Estimates for ideal, clean interfaces

Task: estimate the ML-predicted r²SCAN+rVV10 result for SrO₂(001)/FeSi(100).
Answer: W_sep 3 J/m2

Task: estimate the ML-predicted r²SCAN+rVV10 result for Fd-3m ScNi2(110) on Pm-3m Pd3Sn(111).
Answer: W_sep 3.45 J/m2

Task: estimate the ML-predicted r²SCAN+rVV10 result for NaI(100)/SrAu₂O₄(112).
Answer: W_sep 0.48 J/m2

Task: estimate the ML-predicted r²SCAN+rVV10 result for NaI(100)/ZnSe(100).
Answer: W_sep 0.27 J/m2

Task: estimate the ML-predicted r²SCAN+rVV10 result for TiSe(101̄0)/Rb₂O(100) (remark: this method failed a lab check: work of separation).
Answer: W_sep 0.31 J/m2

Task: estimate the ML-predicted r²SCAN+rVV10 result for Pbcn Mo2C(101) on P-3m1 HfTe2(0001).
Answer: W_sep 1.57 J/m2

Q: What does ML-predicted r²SCAN+rVV10 give for trigonal Si₃N₄(101̄0)/BiGaO₃(001)?
A: The W_sep is 2.56 J/m2.

Q: What does ML-predicted r²SCAN+rVV10 give for Pt(111)/CoPt(100)?
A: The W_sep is 4.18 J/m2.

Task: estimate the ML-predicted r²SCAN+rVV10 result for LiNbO₂(0001)/FeAs₂(010).
Answer: W_sep 0.89 J/m2

Q: What does ML-predicted r²SCAN+rVV10 give for Os(0001)/CoSn₂(100)?
A: The W_sep is 2.71 J/m2.

Q: What does ML-predicted r²SCAN+rVV10 give for P6322 Ni3N(10-11) on Cmcm NiB(010)?
A: The W_sep is 4.11 J/m2.

Q: What does ML-predicted r²SCAN+rVV10 give for TaIrTe₄(001)/V₂AlC(0001)?
A: The W_sep is 1.88 J/m2.

Task: estimate the ML-predicted r²SCAN+rVV10 result for BaSnO₃(110)/TiS₃(101̄).
Answer: W_sep 0.77 J/m2

Task: estimate the ML-predicted r²SCAN+rVV10 result for LaPb₃(100)/LaVO₄(001) (remark: this method failed a lab check: work of separation).
Answer: W_sep 1.21 J/m2

Task: estimate the ML-predicted r²SCAN+rVV10 result for Im-3m Mo(100) on Im-3m Ir3Ge7(100).
Answer: W_sep 4.13 J/m2

Q: What does ML-predicted r²SCAN+rVV10 give for Im-3m Nb(100) on R-3m KErTe2(10-11) (remark: this method failed a lab check: work of separation)?
A: The W_sep is 1.26 J/m2.

Task: estimate the ML-predicted r²SCAN+rVV10 result for Fm-3m Rh(111) on Pm-3m VTc(111).
Answer: W_sep 5.38 J/m2

Q: What does ML-predicted r²SCAN+rVV10 give for Pd(111)/TaNi₂(001)?
A: The W_sep is 4.42 J/m2.

Task: estimate the ML-predicted r²SCAN+rVV10 result for TbTe(100)/SrPd₂(100).
Answer: W_sep 1.57 J/m2

Task: estimate the ML-predicted r²SCAN+rVV10 result for Ta(110) in contact with Zr-ended orthorhombic perovskite-type CaZrO₃(010) (remark: this method failed a lab check: a work of adhesion's change between two substrates).
Answer: W_sep 2.26 J/m2

Task: estimate the ML-predicted r²SCAN+rVV10 result for ZrRu(100)/ZrSi₂(010).
Answer: W_sep 5.24 J/m2

Task: estimate the ML-predicted r²SCAN+rVV10 result for Ti₂InN(0001)/tetragonal YSi₂(103).
Answer: W_sep 3.53 J/m2

Q: What does ML-predicted r²SCAN+rVV10 give for NdCd(110)/TlInS₂(101̄2) (remark: this method failed a lab check: work of separation)?
A: The W_sep is 1.79 J/m2.

Q: What does ML-predicted r²SCAN+rVV10 give for Bi₂Al₄O₉(100)/RbGeI₃(110)?
A: The W_sep is 0.8 J/m2.

Q: What does ML-predicted r²SCAN+rVV10 give for SnSe₂(0001)/YPO₄(100)?
A: The W_sep is 0.28 J/m2.

Task: estimate the ML-predicted r²SCAN+rVV10 result for Ag₃Sn(001)/WC(112̄0).
Answer: W_sep 2.39 J/m2

Task: estimate the ML-predicted r²SCAN+rVV10 result for Fd-3m YPt2(111) on Pn-3m SiC2N4(111) (remark: this method failed a lab check: work of separation).
Answer: W_sep 1.91 J/m2

Task: estimate the ML-predicted r²SCAN+rVV10 result for Fm-3m ScB12(110) on Pm-3m PrCd(110).
Answer: W_sep 3.23 J/m2

Task: estimate the ML-predicted r²SCAN+rVV10 result for Imma BaAg2(011) on Fm-3m DyH2(111).
Answer: W_sep 1.06 J/m2

Q: What does ML-predicted r²SCAN+rVV10 give for LaZn(100)/Mg(101̄0)?
A: The W_sep is 1.83 J/m2.

Q: What does ML-predicted r²SCAN+rVV10 give for BaAg₂(011)/Cu(100)?
A: The W_sep is 1.87 J/m2.

Q: What does ML-predicted r²SCAN+rVV10 give for YGe(111)/AuSn(101̄0)?
A: The W_sep is 1.58 J/m2.